# Learned estimates of DFT results

Within ML-r2SCAN meta-GGA, Au7Cu4Ge14Hf15Zr3 (001) (space group I4/mmm, no. 139) is found to have a WF of 4.60 eV.